Machine-learning estimates, not calculations

PrCd (110) grown on TiGa3 (112); surrogate r²SCAN+rVV10; ideal work of separation: 2.2 J/m^2
Ca2SnO4 (010) grown on YCuS2 (100); surrogate r²SCAN+rVV10; ideal work of separation: 1 J/m^2
MnAs (10-11) grown on TmMg (110); surrogate r²SCAN+rVV10; ideal work of separation: 2.5 J/m^2
PdTe (10-10) grown on AlB2-type YSi2 (11-20); surrogate r²SCAN+rVV10; ideal work of separation: 0.8 J/m^2
ScB2 (10-11) grown on RuSb2 (110); surrogate r²SCAN+rVV10 (remark: this method failed a lab check: work of separation); ideal work of separation: 2.2 J/m^2
Pm-3m MgAu(100) on Fd-3m Si(111); surrogate r²SCAN+rVV10 (remark: this method failed a lab check: work of separation); ideal work of separation: 2.4 J/m^2
TiSe (10-10) grown on SrNb4O6 (001); surrogate r²SCAN+rVV10; ideal work of separation: 0.8 J/m^2
PtSe2 (0001) grown on HfSi (001); surrogate r²SCAN+rVV10; ideal work of separation: 1 J/m^2
Si (100) grown on K2Se3 (010); surrogate r²SCAN+rVV10; ideal work of separation: 1.7 J/m^2
LaGa2 (10-11) grown on SrF2 (110); surrogate r²SCAN+rVV10 (remark: this method failed a lab check: work of separation); ideal work of separation: 0.7 J/m^2
P6/mmm ScB2(11-20) on P4/nmm BiOI(001); surrogate r²SCAN+rVV10 (remark: this method failed a lab check: work of separation); ideal work of separation: 0.5 J/m^2
OsO2 (110) with a Pt (001) overlayer; surrogate r²SCAN+rVV10 (remark: this method has passed no lab check, and failed one on pairs that react); ideal work of separation: 2.1 J/m^2
CaHBr (001) grown on Xe (111); surrogate r²SCAN+rVV10; ideal work of separation: 0.2 J/m^2
IrO2 (100) grown on YTaO4 (010); surrogate r²SCAN+rVV10 (remark: this method failed a lab check: work of separation); ideal work of separation: 2 J/m^2
NdPdBi (100) grown on cubic GeTe (100); surrogate r²SCAN+rVV10; ideal work of separation: 1.1 J/m^2
P42/nmc HfO2(001) on I41/amd BaCu2O2(001); surrogate r²SCAN+rVV10; ideal work of separation: 1 J/m^2